The neutral S vacancy (VS) in In₃SiS₂ (No. 71) was studied in ML-r²SCAN+rVV10, where its vacancy-induced change in total magnetic moment equals 0.00 Bohr magnetons.
The neutral Se vacancy (VSe) in Cu₃SiSe₃ (No. 148) was studied in ML-DFT-HSE06, where its vacancy-induced change in total magnetic moment equals 0.00 Bohr magnetons.
Within ML-DFT-r2SCAN, the neutral N vacancy (VN) in ordered In₀.₅Al₀.₅N (No. 122) is found to have a vacancy-induced change in total magnetic moment of 0.02 Bohr magnetons.
A neutral Ge vacancy in YPt4Ge12 (Im-3) was studied in ML-DFT-r2SCAN, where its vacancy-induced change in total magnetic moment equals 0.01 Bohr magnetons.
Within ML-DFT-r2SCAN, the neutral Sn vacancy (VSn) in NiMgSn₂ (No. 164) is found to have a vacancy-induced change in total magnetic moment of 0.00 Bohr magnetons.
Within ML-DFT-r2SCAN, the neutral Dy vacancy (VDy) in ScDy₃Pt₄Au₄ (No. 215) (remark: 4f moments left out) is found to have a vacancy-induced change in total magnetic moment of 0.00 Bohr magnetons.
Within ML-DFT-r2SCAN, a neutral O vacancy in SrBiO2I (Cmcm) is found to have a vacancy-induced change in total magnetic moment of 0.00 Bohr magnetons.
The neutral Se vacancy (VSe) in BaLa₂Se₄ (No. 122) was studied in ML-r²SCAN+rVV10, where its vacancy-induced change in total magnetic moment equals 0.01 Bohr magnetons.
Within ML-DFT-r2SCAN, a neutral Co vacancy in Ta3CoRu2 (Cmmm) is found to have a vacancy-induced change in total magnetic moment of -2.33 Bohr magnetons.
Within ML-DFT-r2SCAN, a neutral O vacancy in GdHf2O3 (P-3m1) is found to have a vacancy-induced change in total magnetic moment of 0.01 Bohr magnetons.
Within ML-r²SCAN+U, the neutral Ti vacancy (VTi) in Sm₁₄Ti₁₃O₃₈H₃(OH) (No. 6) (remark: 4f moments left out) is found to have a vacancy-induced change in total magnetic moment of 0.41 Bohr magnetons.
Within ML-DFT-r2SCAN, the neutral Ni vacancy (VNi) in BaNiAs (No. 216) is found to have a vacancy-induced change in total magnetic moment of 0.00 Bohr magnetons.